Approximate values from a learned model for possibly hypothetical materials (not calculations):

With ML-r²SCAN, we obtain for hexagonal Pt6Re4Ta10Mg in P-62m, no. 189 a ρ(300 K) of 76 μΩ·cm. Calculations on monoclinic Hg2Al9Mg3Y3Sr in C2/m, no. 12 with ML-PBEsol yield a ρ(300 K) of 30 μΩ·cm. Calculations on triclinic ZnBa2N in P-1, no. 2 with ML-PBEsol yield a ρ(300 K) of 124 μΩ·cm. Calculations on trigonal Pt7Tc17Fe12Ga12Y2 in P3m1, no. 156 with ML-r²SCAN yield a ρ(300 K) of 121 μΩ·cm. Calculations on cubic Bi6Rh7Ir4 in Im-3m, no. 229 with ML-r²SCAN yield a ρ(300 K) of 80 μΩ·cm. Calculations on trigonal Sc2InTm2 in P3m1, no. 156 with ML-r²SCAN yield a ρ(300 K) of 85 μΩ·cm. Calculations on monoclinic AgBa6N3 in P2_1/m, no. 11 with ML-r²SCAN yield a ρ(300 K) of 160 μΩ·cm. With ML-r²SCAN, we obtain for PtAuGe in P4/nmm a ρ(300 K) of 21 μΩ·cm. With ML-PBEsol, we obtain for monoclinic Pt4In9Sc3S8 in P2/m, no. 10 a ρ(300 K) of 57 μΩ·cm. With ML-PBEsol + SOC, we obtain for TiIn5Bi3 in R3 a ρ(300 K) of 98 μΩ·cm. With ML-r²SCAN, we obtain for YFeIn4 in P-6m2 a ρ(300 K) of 59 μΩ·cm. With ML-PBEsol + SOC, we obtain for cubic Pt4In4YBa3 in Ia-3, no. 206 a ρ(300 K) of 78 μΩ·cm.